Properties predicted by machine learning for real and hypothetical materials (not first-principles results).

With ML-DFT (r2SCAN), we obtain for Mn6Ni15MoIrPd (space group R3m) a reflectance (λ = 450 nm) of 60.3 %.